Within ML-r2SCAN meta-GGA, a film of Eu on 4H-SiC(0001) is found to have an energy per unit interface area of 1.04 J/m^2.
La2Sn5 on β-Ga2O3(100) was studied in ML-r2SCAN meta-GGA, where its energy per unit interface area equals -1.85 J/m^2.
a film of NbIr3 on CdSe(10-10) was studied in ML-r2SCAN meta-GGA, where its energy per unit interface area equals 1.53 J/m^2.
a film of ScB12 on BP(110) was studied in ML-r2SCAN meta-GGA, where its energy per unit interface area equals 1.88 J/m^2.
a film of V2AlC on InGaAs2(110) was studied in ML-r2SCAN meta-GGA, where its energy per unit interface area equals 0.69 J/m^2.
a film of MoB on ZnTe(110) was studied in ML-r2SCAN meta-GGA, where its energy per unit interface area equals 1.93 J/m^2.
a film of LaB6 on AlP(001) was studied in ML-r2SCAN meta-GGA, where its energy per unit interface area equals 1.37 J/m^2.
Within ML-r2SCAN meta-GGA, a film of TiSb on CdSe(0001) is found to have an energy per unit interface area of -0.03 J/m^2.
a film of AuSb2 on ZnO(10-10) was studied in ML-r2SCAN meta-GGA, where its energy per unit interface area equals 1.07 J/m^2.
Within ML-r2SCAN meta-GGA, a film of ScPd3 on ZnTe(001) is found to have an energy per unit interface area of 0.41 J/m^2.
a film of PtSi on GaN(000-1) was studied in ML-r2SCAN meta-GGA, where its energy per unit interface area equals 1.09 J/m^2.
a film of NiAs on Ga2AsP(001) was studied in ML-r2SCAN meta-GGA, where its energy per unit interface area equals 0.96 J/m^2.
a film of HfN on InP(100) was studied in ML-r2SCAN meta-GGA, where its energy per unit interface area equals 1.08 J/m^2.
Hf2Ga on BAs(110) was studied in ML-r2SCAN meta-GGA, where its energy per unit interface area equals 0.37 J/m^2.
Within ML-r2SCAN meta-GGA, TaGe2 on H-terminated diamond(001) is found to have an energy per unit interface area of 1.76 J/m^2.
Within ML-r2SCAN meta-GGA, a film of La2Ni3 on ZnSe(110) is found to have an energy per unit interface area of -2.00 J/m^2.
a film of IrO2 on ZnTe(001) was studied in ML-r2SCAN meta-GGA, where its energy per unit interface area equals -0.77 J/m^2.
Within ML-r2SCAN meta-GGA, a film of GdSi2 on GaSb(110) is found to have an energy per unit interface area of -0.13 J/m^2.
a film of Sc3Si5 on Ga2AsP(001) was studied in ML-r2SCAN meta-GGA, where its energy per unit interface area equals 0.15 J/m^2.
Within ML-r2SCAN meta-GGA, ScPd2Ga on 3C-SiC(110) is found to have an energy per unit interface area of 1.80 J/m^2.
Within ML-r2SCAN meta-GGA, a film of Er on α-Ga2O3(0001) is found to have an energy per unit interface area of -7.07 J/m^2.
Within ML-r2SCAN meta-GGA, ScCu on ZnSe(110) is found to have an energy per unit interface area of -1.21 J/m^2.
Within ML-r2SCAN meta-GGA, a film of LaGe on Ge(110) is found to have an energy per unit interface area of 0.36 J/m^2.
Within ML-r2SCAN meta-GGA, a film of Rh2Sb on InGaP2(001) is found to have an energy per unit interface area of 0.24 J/m^2.
PdAs2 on Si(110) was studied in ML-r2SCAN meta-GGA, where its energy per unit interface area equals 0.69 J/m^2.
a film of MgAg on 4H-SiC(0001) was studied in ML-r2SCAN meta-GGA, where its energy per unit interface area equals 1.85 J/m^2.
YIr2 on SiGe(110) was studied in ML-r2SCAN meta-GGA, where its energy per unit interface area equals 0.09 J/m^2.
a film of ZrSi on GaSb(110) was studied in ML-r2SCAN meta-GGA, where its energy per unit interface area equals 0.89 J/m^2.
Within ML-r2SCAN meta-GGA, Y5Si3 on CdTe(001) is found to have an energy per unit interface area of -0.76 J/m^2.
Pb on CdS(10-10) was studied in ML-r2SCAN meta-GGA, where its energy per unit interface area equals 0.30 J/m^2.
Within ML-r2SCAN meta-GGA, Ni2B on InGaAs2(110) is found to have an energy per unit interface area of 1.22 J/m^2.
a film of TaNi2Ga on Ge(110) was studied in ML-r2SCAN meta-GGA, where its energy per unit interface area equals 0.79 J/m^2.